compound; symmetry; method; energy offset ΔE to the next same-spin valence band [eV]
MnMgF4; Cmmm; ML-r²SCAN+U; 0.214